Estimates for ideal, clean interfaces

{"compound": "Ta2Si(101) with a Nb(110) overlayer", "method": "surrogate r2SCAN+rVV10", "remark": "this method has passed no lab check, and failed one on pairs that react", "work of separation [J/m²]": 4.43}
{"compound": "P6/mmm AlB2(10-11) on Cmcm Pd3S(111)", "method": "surrogate r2SCAN+rVV10", "work of separation [J/m²]": 3.03}